Rough figures, taken from calculations and perturbed at random

Compound & Symmetry & System & Method & Remark & Result \\
\hline
zinc-blende GaSb & - & mobile interstitial In in the +1 charge state & approximate r2SCAN & - & kinetic barrier to long-range diffusion (in all three dimensions) 1.73 eV \\
rhombohedral LaAlO3 & - & empty O lattice site and a vacancy on the La sublattice on neighbouring sites & approximate HSE06 & - & transition level for +1/0 relative to the VBM 0.58 eV \\
Sc2O3 & - & Mg interstitial [+2], bixbyite & approximate r2SCAN & 1 of the search's elastic bands or relaxations gave no result, which could hide a lower path & hopping barrier for long-range diffusion (in all three dimensions) 1.67 eV \\
3C-SiC & - & nearest-neighbour pair of an extra H atom between lattice sites and substitutional B on the Si site & approximate HSE06 & - & Fermi-level-dependent binding energy at the conduction band's bottom 0.98 eV \\
α-Al2O3 & - & O vacancy with substitutional C on the Al site as its nearest neighbour & approximate HSE06 & C_Al–v_O(-1) can rearrange into a lower defect; C_Al–v_O(-2) can rearrange into a lower defect; C_Al–v_O can rearrange into a lower defect & transition level above valence band (-1/-2) 6.65 eV \\
zinc-blende GaAs & - & Sn_Ga substitutional defect next to an empty Ga lattice site & approximate HSE06 & Sn_Ga–v_Ga can rearrange into a lower defect; v_Ga can rearrange into a lower defect & binding energy for E_F pinned at mid-gap 0.88 eV \\
bixbyite Y2O3 & - & Ge on Y's site next to a vacancy of O & approximate HSE06 & - & location of ε(-1/-2) above the valence band edge 4.84 eV \\
bixbyite In2O3 & - & H at an interstitial site with interstitial O as its nearest neighbour & approximate HSE06 & - & ε(+1/-1) − E_V 1.42 eV \\
HfZrO4 & Pc & Ti on Hf's site, an ordered alloy & approximate HSE06 & - & transition level above valence band (-1/-2) 4.79 eV \\
tetragonal SrTiO3 & - & Al_Ti-V_O pair & approximate HSE06 & sensitive to the host's soft mode; the perfect host can distort, which the reference lacks & complex binding energy, Al_Ti(-1) + v_O(+2) → Al_Ti–v_O(+1) 0.49 eV \\
m-HfO2 & - & Ca_Hf-H_i complex & approximate HSE06 & - & pair binding energy (Ca_Hf(-2) + H_i(-1) → Ca_Hf–H_i(-3)) -0.24 eV \\
quartz-type GeO2 & - & complex of substitutional P on the Ge sublattice and substitutional P on the Ge sublattice & approximate HSE06 & the host may rearrange around P_Ge–P_Ge(0) & binding energy with pair and constituents neutral 1.8 eV \\
cuprite Cu2O & - & Si_i^0 & approximate r2SCAN & The search reached its limit of time before it had tried every likely hop, so a lower path is likelier than usual; The lowest form's or the saddle's largest moves, in the smaller cell and then in HSE06, add up to over 0.8 Å, so HSE06's value is less sure & migration barrier (in all three dimensions) 2.5 eV \\
zinc-blende InP & - & magnesium replacing an indium atom next to substitutional tin on the indium sublattice & approximate HSE06 & - & binding energy at E_F = the conduction band's bottom 0.01 eV \\
beta-Ga2O3 & C2/m & calcium in place of one gallium atom next to an indium atom occupying a gallium site & approximate HSE06 & - & complex binding energy for total charge +1 0.25 eV \\
GaP & - & As on P moving with a neighbouring V_P [-1], zinc-blende & approximate HSE06 & - & migration barrier (in all three dimensions) 2.89 eV \\